Surrogate-model predictions

bixbyite In2O3, interstitial O and substitutional Sr on the In site side by side / surrogate HSE06 / fixed-charge binding energy (q = 0) 1 eV
monoclinic HfO2, interstitial N beside substitutional Ca on the Hf sublattice / ML-HSE06 / complex binding energy with E_F at the conduction band's bottom -0.92 eV